* WSi<sub>2</sub>(110) (molybdenum disilicide structure)/Cr(110) interface: ML-r2SCAN+rVV10 (remark: this method failed a lab check) work of separation (WoS) 4.5 J m⁻²
* Ir(111) on MoSi-ended Mo3Si(001) (A15 structure): ML-r2SCAN+rVV10 (remark: this method failed a lab check) work of separation (WoS) 4.8 J m⁻²
* Pd(001) on Ti-ended TiB2(0001) (aluminium diboride structure): ML-r2SCAN+rVV10 (remark: this method failed a lab check) work of separation (WoS) 5.8 J m⁻²
* LiTaO<sub>3</sub>(10−10) (lithium niobate structure)/Sb(0001) interface: ML-r2SCAN+rVV10 (remark: this method failed a lab check) work of separation (WoS) 0.3 J m⁻²
* YSi(111) (CrB structure)/Au(001) interface: ML-r2SCAN+rVV10 (remark: this method failed a lab check) work of separation (WoS) 2.6 J m⁻²
* Sc<sub>2</sub>Si<sub>2</sub>O<sub>7</sub>(111) (thortveitite structure)/Sn(100) interface: ML-r2SCAN+rVV10 (remark: this method failed a lab check) work of separation (WoS) 0.4 J m⁻²
* HfO<sub>2</sub>(101) (tetragonal zirconia structure)/Ce(111) interface: ML-r2SCAN+rVV10 (remark: this method failed a lab check) work of separation (WoS) 1.8 J m⁻²
* La-terminated La<sub>2</sub>SiO<sub>5</sub>(010) (X1 oxyorthosilicate structure)/Sb(0001) interface: ML-r2SCAN+rVV10 (remark: this method failed a lab check) work of separation (WoS) 0.4 J m⁻²
* Y(0001) on S-ended Ti2SC(0001) (211 MAX structure): ML-r2SCAN+rVV10 (remark: this method failed a lab check) work of separation (WoS) 3.4 J m⁻²
* TaN-terminated Ta<sub>2</sub>N(11−21) (ε-Fe2N structure)/Pd(111) interface: ML-r2SCAN+rVV10 (remark: this method failed a lab check) work of separation (WoS) 4.6 J m⁻²
* RuSi(110) (caesium chloride structure)/Ni(111) interface: ML-r2SCAN+rVV10 (remark: this method failed a lab check) work of separation (WoS) 4.2 J m⁻²
* ZnF<sub>2</sub>(110) (rutile structure)/Co(0001) interface: ML-r2SCAN+rVV10 (remark: this method failed a lab check) work of separation (WoS) 0.8 J m⁻²
* YTaO<sub>4</sub>(−111) (M′-fergusonite structure)/Ca(111) interface: ML-r2SCAN+rVV10 (remark: this method failed a lab check) work of separation (WoS) 1.2 J m⁻²
* TiC(001) (rock salt structure)/AgMg(110) interface: ML-r2SCAN+rVV10 (remark: this method failed a lab check) work of separation (WoS) 1.7 J m⁻²
* CoSi<sub>2</sub>(111) (fluorite structure)/Ir(111) interface: ML-r2SCAN+rVV10 (remark: this method failed a lab check) work of separation (WoS) 4.3 J m⁻²
* MoC(10−10) (tungsten carbide structure)/Pd(111) interface: ML-r2SCAN+rVV10 (remark: this method failed a lab check) work of separation (WoS) 4.4 J m⁻²